Rough figures, taken from calculations and perturbed at random

When a complex of substitutional Ca on the Y site and the Ge-on-Y substitution at nearest-neighbour separation in bixbyite Y2O3 is calculated with approximate HSE06, the (0/-2) level measured from the valence band maximum is 3.77 eV.
When a complex of one F atom in an interstitial position and C at a site normally held by Ga at nearest-neighbour separation in wurtzite GaN [P63mc] is calculated with approximate HSE06 (remark: C_Ga–F_i(+2) can rearrange into a lower defect; C_Ga–F_i can rearrange into a lower defect), the transition level above valence band (+2/+1) is 0.01 eV.
When Ti occupying one Al site next to the Ca_Al substitutional defect in sapphire (Al2O3) is calculated with approximate HSE06, the E(+2/+1) − E_VBM is 0.65 eV.
We ran approximate HSE06 on the Si_Hf substitutional defect in the first coordination shell of Si occupying one Hf site in HfZrO4 [Pc] (an ordered alloy) and found that its +1/0 charge-state transition energy above the VBM is 1.41 eV.
When the F_O-Ge_Ga pair in β-Ga2O3 [C2/m] is calculated with approximate HSE06, the transition level above valence band (+2/0) is 4.01 eV.
When the S_O substitutional defect adjacent to interstitial O in low quartz (SiO2) is calculated with approximate HSE06, the transition level above valence band (+1/0) is 2.34 eV.
We ran approximate HSE06 on interstitial H next to interstitial H in cubic BN and found that its transition level above valence band (+2/0) is 1.64 eV.